Cd0.25Zn0.75SnAs2 sample notes — ML-estimated band gap should be 0.58 eV. Ba12Zn2SiSe14S2 sample notes — ML-estimated band gap should be 2.87 eV. HoFe0.2Cr0.8O3 [#62] sample notes — ML-estimated band gap should be 2.44 eV. NiLa2TeF6 sample notes — ML-estimated band gap should be 1.86 eV. CdGa0.06In1.94S4 sample notes — ML-estimated band gap should be 2.31 eV. KI0.8Br0.2 sample notes — ML-estimated band gap should be 5.81 eV. CuTb2CsSe4 sample notes — ML-estimated band gap should be 1.45 eV. InSeCl0.92Br0.08 sample notes — ML-estimated band gap should be 2.54 eV. BiORu sample notes — ML-estimated band gap should be 1.34 eV. Rb2GeBi4O9 sample notes — ML-estimated band gap should be 2.37 eV. CoDy2O6Sr2 [#12] sample notes — ML-estimated band gap should be 2.86 eV. LiSn2N3 sample notes — ML-estimated band gap should be 2.21 eV.